# Estimates from a network trained on simulations for known or invented materials

| Formula | Symmetry | System | Method | Remark | Result |
|---|---|---|---|---|---|
| Sc5GeBi2TeSe2 | P2/m, No. 10 | - | ML-DFT-r2SCAN | - | interband ε2 (1.25 eV) 11.6 |
| Pt3Ca2As2 | C2/m, No. 12 | - | ML-DFT-r2SCAN | - | permittivity at 633 nm (ε1) 1.0 |
| NiNbSc4 | P4/mmm, No. 123 | - | ML-DFT-r2SCAN | - | resistivity times mean free path along worst axis 31.1 ×10⁻¹⁶ Ω m² |
| PdBaSb2 | P4/nmm, No. 129 | - | ML-r2SCAN+rVV10 | - | reflectance (dip in reflectance) 24.2 % |
| PbVSe | P4/nmm, No. 129 | - | ML-DFT-r2SCAN | - | states at the Fermi level 0.483 per eV per atom |
| CoCs2GeO4 | Cmc21, No. 36 | - | ML-r2SCAN+U and HSE06 | - | elastic constant (C44) 8.6 GPa |
| RhPdSr4 | I422, No. 97 | - | ML-DFT-r2SCAN | - | states at the Fermi level 0.540 per eV per atom |
| Y3ONS2 | C2/m | at 300 K | ML-DFT-r2SCAN | - | frequency below which heat is carried (50%) 63.8 cm-1 |
| C12H28Br12Cu6Rh4Pb | R-3, No. 148 | - | ML-r2SCAN+rVV10 | - | electron mass (along c) 2.07 m_e |
| GaCu2Sr2F12 | P-1, No. 2 | - | ML-DFT-r2SCAN | - | longitudinal sound speed 4.64 km/s |
| Tl2PtCl4 | P4/mmm | at 300 K | ML-r2SCAN+rVV10 | - | isochoric heat capacity 1.33 MJ/(m³ K) |
| AlRb6As3 | P21/m, No. 11 | - | ML-r2SCAN+rVV10 | - | predicted least direct gap with spin-orbit coupling 0.75 eV |
| AlAu3La2 | Pmm2, No. 25 | - | ML-DFT-r2SCAN | - | states at Fermi level with spin-orbit coupling 0.615 per eV per atom |
| Ca2SiTe2PdO12 | C2, No. 5 | - | ML-DFT-r2SCAN | - | highest polar longitudinal frequency 811 cm-1 |
| Pd2SnCuZn4La | P63/mmc, No. 194 | - | ML-DFT-r2SCAN | - | sunlight absorbed by an opaque piece 35.0 % |
| ZrBa2B2S7 | Fmm2, No. 42 | - | ML-r2SCAN+rVV10 | - | predicted least direct gap with spin-orbit coupling 2.05 eV |
| amorphous GaGeSbTe (atomic ratio Ga:Ge:Sb:Te = 4:65:10:21) | - | - | ML-r2SCAN+rVV10 | a learned potential made the glass | mean coordination 3.5 |
| Ni3Ba4 | I-43d, No. 220 | - | ML-DFT-r2SCAN | - | interband ε2 (0.75 eV) 30.7 |
| ScAg2Si | P4/mmm | - | ML-DFT-r2SCAN | - | interband ε2 (5 eV) 7.47 |
| In2O3(0001) (corundum type) with an Ir(111) overlayer | - | - | ML-r2SCAN+rVV10 | this method failed a lab check | work of adhesion (at most twice the metal's surface energy) 1.33 J/m² |
| MgLi3Na3Br8 | R-3m, No. 166 | - | ML-DFT-r2SCAN | - | electron mass (along c) 0.36 m_e |
| CaEr12Ti3AsIr4 | C2/m, No. 12 | - | ML-r2SCAN+rVV10 | 4f moments left out | size of the spin polarisation at Fermi level 2.0 % |
| AsZn2Al | Pmmm, No. 47 | - | ML-DFT-r2SCAN | - | interband ε2 (1.25 eV) 19.6 |
| Li2LaY2Fe | P4/mmm | - | ML-DFT-r2SCAN | - | lead of parallel spins over the best other order -18 meV per magnetic atom |